Calculated results with some random noise added

approximate r²SCAN predicts that Co_i diffusion in wurtzite beryllia (q=0, unpaired electrons: 1) has a migration energy barrier E_m parallel to the (0 0 1) plane of 0.37 eV.

approximate HSE gives the complex formed by tin incorporated on the indium sublattice and a zinc antisite on the gallium site in indium gallium zinc oxide (space group P2/m) (ordered alloy phase) an association energy (isolated defects minus complex) for neutral defects of 2.77 eV.

approximate HSE gives F on O's site next to Na on Sr's site in tetragonal SrTiO3 (space group I4/mcm) (remark: sensitive to the host's soft mode; the perfect host can distort, which the reference lacks) an association energy (isolated defects minus complex) for F_O (q = +1) + Na_Sr (q = -1) -> (F_O–Na_Sr) (q = 0) of -0.58 eV.

approximate HSE predicts that the complex formed by gallium incorporated on the hafnium sublattice and lanthanum incorporated on the hafnium sublattice in hafnium zirconate (space group Pc) (ordered alloy phase) (remark: the host may rearrange around Ga_Hf–La_Hf(0)) has an association energy (isolated defects minus complex) for Ga_Hf (q = 0) + La_Hf (q = 0) -> (Ga_Hf–La_Hf) (q = 0) of 1.68 eV.

approximate HSE predicts that the complex formed by nitrogen incorporated on the oxygen sublattice and silicon incorporated on the germanium sublattice in quartz-type germanium oxide has an association energy (isolated defects minus complex) for neutral defects of -0.25 eV.

approximate HSE predicts that the complex formed by lithium incorporated on the aluminum sublattice and magnesium incorporated on the aluminum sublattice in 2H-aluminium nitride has a (−1/−2) level's depth below the conduction band minimum of 3.55 eV.

approximate HSE gives the complex formed by zinc incorporated on the gallium sublattice and a missing gallium atom in zinc-blende gallium(III) antimonide an association energy (isolated defects minus complex) for Fermi energy at the conduction band edge of -0.65 eV.

approximate HSE gives interstitial N in diamond cubic Si (space group Fd-3m) a (+1/0) level relative to the valence band maximum of 0.54 eV.

approximate HSE gives Ge on Al's site next to Ti on Al's site in α-Al2O3 (space group R-3c) an association energy (isolated defects minus complex) for Ge_Al (q = -1) + Ti_Al (q = 0) -> (Ge_Al–Ti_Al) (q = -1) of 0.02 eV.

approximate HSE predicts that F on O's site next to N on O's site in HfO2 (space group Pca21) has an association energy (isolated defects minus complex) for F_O (q = +1) + N_O (q = -1) -> (F_O–N_O) (q = 0) of 0.18 eV.

approximate HSE gives the complex formed by silicon incorporated on the indium sublattice and zinc incorporated on the indium sublattice in bixbyite indium sesquioxide an association energy (isolated defects minus complex) for Si_In (q = +1) + Zn_In (q = 0) -> (Si_In–Zn_In) (q = +1) of 0.74 eV.

approximate HSE gives W_i diffusion in zinc-blende indium(III) phosphide (q=+1, unpaired electrons: 1) (remark: The search reached its limit of time before it had tried every likely hop, so a lower path is likelier than usual; If the spin changes on the way, to 3 unpaired electrons, the barrier in r2SCAN could be as low as 0.95 eV; If the spin changes on the way, to 3 unpaired electrons, the barrier in HSE06 could be as low as 0.78 eV) a 3D migration barrier of 0.9 eV.

approximate HSE gives the complex formed by germanium incorporated on the silicon sublattice and a silicon antisite on the carbon site in 4H-carborundum (space group P63mc) (remark: Ge_Si–Si_C(+1) can rearrange into a lower defect; Ge_Si–Si_C(0) can rearrange into a lower defect) a (+1/0) level relative to the valence band maximum of 0.48 eV.

approximate HSE gives the complex formed by boron incorporated on the gallium sublattice and scandium incorporated on the gallium sublattice in hexagonal gallium(III) nitride an association energy (isolated defects minus complex) for neutral defects of 0.17 eV.

approximate HSE gives the complex formed by chlorine incorporated on the sulfur sublattice and a missing sulfur atom in 2H-tungsten disulphide (space group P63/mmc) a (+1/0) level relative to the valence band maximum of 0.12 eV.

approximate HSE predicts that the complex formed by chlorine incorporated on the oxygen sublattice and gallium incorporated on the zinc sublattice in wurtzite zinc(II) oxide has an association energy (isolated defects minus complex) for Cl_O (q = +1) + Ga_Zn (q = +1) -> (Cl_O–Ga_Zn) (q = +2) of -0.69 eV.